Estimates for ideal, clean interfaces

Calculations on the cubic Nb₃Sn(100)/cubic Cu₃VS₄(110) interface with ML-estimated r²SCAN+rVV10 (remark: this method failed a lab check: work of separation) yield a work of separation of 2.22 J/m2. With ML-estimated r²SCAN+rVV10, we obtain for the tetragonal Zr₂Ni(110)/fcc Ag(100) interface a work of separation of 2.69 J/m2. Calculations on the C15 HfMo₂(110)/hexagonal Ti₂GaC(10-10) interface with ML-estimated r²SCAN+rVV10 yield a work of separation of 3.53 J/m2. Calculations on a Ni(111)/Nb₂O₅(100) stack with ML-estimated r²SCAN+rVV10 (remark: this method failed a lab check: a work of adhesion's change between two substrates) yield a work of separation of 1.33 J/m2. Calculations on the tetragonal Mo₃B₂(201)/tetragonal V₃B₂(100) interface with ML-estimated r²SCAN+rVV10 yield a work of separation of 5 J/m2. With ML-estimated r²SCAN+rVV10, we obtain for Im-3m Li(110) on P4/nmm TaMoN(001) a work of separation of 1.58 J/m2. With ML-estimated r²SCAN+rVV10, we obtain for the cubic Ba₃SnO(100)/tetragonal CdSiAs₂(101) interface (remark: this method failed a lab check: work of separation) a work of separation of 1.28 J/m2. Calculations on Pd(001) on NbB(111) (CrB structure) with ML-estimated r²SCAN+rVV10 (remark: this method has passed no lab check, and failed one on pairs that react) yield a work of separation of 4.8 J/m2. With ML-estimated r²SCAN+rVV10, we obtain for the trigonal SiO₂(10-10)/rhombohedral KLaTe₂(0001) interface a work of separation of 0.94 J/m2. Calculations on the C15 ZrW₂(110)/ε-Cu₁₅Si₄(110) interface with ML-estimated r²SCAN+rVV10 yield a work of separation of 4.42 J/m2. With ML-estimated r²SCAN+rVV10, we obtain for F-43m Li2AgSb(110) on P-4m2 AlInP2(100) [zincblende (110)] a work of separation of 0.83 J/m2. With ML-estimated r²SCAN+rVV10, we obtain for the cubic HfW₂(110)/orthorhombic CsS(101) interface (remark: this method failed a lab check: work of separation) a work of separation of 1.3 J/m2. With ML-estimated r²SCAN+rVV10, we obtain for the cubic Fe(111)/cubic LaSn₃(111) interface a work of separation of 2.5 J/m2. With ML-estimated r²SCAN+rVV10, we obtain for the cubic Ag₃PO₄(100)/pyrite-type RuSe₂(100) interface a work of separation of 1.32 J/m2. Calculations on the tetragonal Sn(100)/orthorhombic InOF(100) interface with ML-estimated r²SCAN+rVV10 (remark: this method failed a lab check: work of separation) yield a work of separation of 1.08 J/m2. With ML-estimated r²SCAN+rVV10, we obtain for the tetragonal Y₂BiO₂(103)/tetragonal WSi₂(001) interface a work of separation of 1.68 J/m2. With ML-estimated r²SCAN+rVV10, we obtain for the tetragonal Nb₃B₂(111)/CsCl-type SmRh(100) interface a work of separation of 4.69 J/m2. With ML-estimated r²SCAN+rVV10, we obtain for the tetragonal ZnSnP₂(100)/kesterite Cu₂ZnSnS₄(100) interface a work of separation of 2.01 J/m2. Calculations on P21/m In6S7(101) on P4mm BaTiO3(100) with ML-estimated r²SCAN+rVV10 yield a work of separation of 0.66 J/m2. Calculations on a K(110)/Li₂O(110) stack with ML-estimated r²SCAN+rVV10 (remark: this method failed a lab check: a work of adhesion's change between two substrates) yield a work of separation of 0.37 J/m2. With ML-estimated r²SCAN+rVV10, we obtain for Pnma La2TiO5(001) on Fm-3m Mg2Si(111) a work of separation of 1.43 J/m2. Calculations on P-3m1 SrZn2As2(10-11) on P41212 SiO2(100) with ML-estimated r²SCAN+rVV10 yield a work of separation of 1.74 J/m2. Calculations on the cubic YIr₂(111)/β-Ta₂N(0001) interface with ML-estimated r²SCAN+rVV10 yield a work of separation of 4.72 J/m2. With ML-estimated r²SCAN+rVV10, we obtain for the cubic Mg₂Ge(110)/tetragonal Ga₂Te₅(101) interface a work of separation of 0.84 J/m2. Calculations on the Heusler Co₂FeGa(111)/tetragonal Ni₂B(110) interface with ML-estimated r²SCAN+rVV10 yield a work of separation of 6.11 J/m2. Calculations on the CsCl-type LiTl(100)/rutile IrO₂(101) interface with ML-estimated r²SCAN+rVV10 yield a work of separation of 3.05 J/m2. With ML-estimated r²SCAN+rVV10, we obtain for the tetragonal Ta₂B(001)/fcc Pt(100) interface a work of separation of 6.66 J/m2. Calculations on the marcasite-type CuSe₂(010)/fcc Rh(100) interface with ML-estimated r²SCAN+rVV10 yield a work of separation of 3.09 J/m2. With ML-estimated r²SCAN+rVV10, we obtain for the tetragonal FePt(101)/cubic TlBr(100) interface (remark: this method failed a lab check: work of separation) a work of separation of 0.49 J/m2. Calculations on the antifluorite Rh₂P(110)/cubic CoGa(110) interface with ML-estimated r²SCAN+rVV10 yield a work of separation of 3.67 J/m2. Calculations on the tetragonal Sr₄As₂O(001)/cubic Y₂Ti₂O₇(100) interface with ML-estimated r²SCAN+rVV10 yield a work of separation of 1.68 J/m2. Calculations on the ZrSi2-type HfGe₂(010)/cubic BAs(110) interface with ML-estimated r²SCAN+rVV10 (remark: this method failed a lab check: work of separation) yield a work of separation of 2 J/m2.